# Machine-learning estimates for known or invented materials

Calculations on CsF (100) with a ZnPtF₆ (011̄2) overlayer with ML-r2SCAN+rVV10 with HSE06 band edges yield a conduction band step from CsF to ZnPtF₆ of -4.98 eV. With ML-r2SCAN+rVV10 with HSE06 band edges, we obtain for BaSnO₃ (110) with an InGaN₂ (110) [wurtzite (10-10)] overlayer a conduction band step from BaSnO₃ to InGaN₂ of 0.88 eV. Calculations on RbTbSe₂ (101̄4) with an AlN (112̄0) overlayer, fit 2 with ML-r2SCAN+rVV10 with HSE06 band edges (remark: 4f levels left out) yield a conduction band step from RbTbSe₂ to AlN of 1.90 eV. Calculations on Cmcm InBr(010) on Pmn21 Cu3AsS4(010) with ML-r2SCAN+rVV10 with HSE06 band edges yield a conduction band step from Cu₃AsS₄ to InBr of 0.95 eV. With ML-r2SCAN+rVV10 with HSE06 band edges, we obtain for Pmmm KAuO2(001) on R-3m Cs2O(0001) a conduction band step from Cs₂O to KAuO₂ of -0.52 eV. With ML-r2SCAN+rVV10 with HSE06 band edges, we obtain for AgGaSe₂ (101) with a CuSbS₂ (001) overlayer a conduction band step from AgGaSe₂ to CuSbS₂ of 0.32 eV. With ML-r2SCAN+rVV10 with HSE06 band edges, we obtain for InGaAs₂ (100) [zincblende (110)] with a CsAu (110) overlayer a conduction band step from InGaAs₂ to CsAu of -0.15 eV. Calculations on BaAu₂P₄ (111) with a hexagonal ZnS (0001)A [4H polytype] overlayer with ML-r2SCAN+rVV10 with HSE06 band edges yield a conduction band step from BaAu₂P₄ to ZnS of 1.02 eV. Calculations on InTaO₄ (010) with a TiO₂ (110) (P4₂/mnm) overlayer with ML-r2SCAN+rVV10 with HSE06 band edges yield a conduction band step from InTaO₄ to TiO₂ of -1.61 eV. Calculations on tetragonal BaTiO₃ (110) with a HgCdTe₂ (100) [zincblende (110)] overlayer with ML-r2SCAN+rVV10 with HSE06 band edges yield a conduction band step from BaTiO₃ to HgCdTe₂ of -0.40 eV. Calculations on Amm2 La4O4Se3(100) on Fmmm Cs2O3(001) with ML-r2SCAN+rVV10 with HSE06 band edges yield a conduction band step from Cs₂O₃ to La₄O₄Se₃ of -1.02 eV. Calculations on Pm-3m BaSnO3(100) on R-3 In6WO12(11-20) with ML-r2SCAN+rVV10 with HSE06 band edges yield a conduction band step from In₆WO₁₂ to BaSnO₃ of -0.93 eV.